Calculated results with some random noise added

* tetragonal SrTiO3 [I4/mcm, tetragonal], Al_i diffusion, charge state +3: approximate r2SCAN migration barrier for 3D percolation 0.42 eV
* zinc-blende GaAs [F-43m, cubic], Ge_i diffusion, charge state 0: approximate r2SCAN migration barrier for 3D percolation 0.73 eV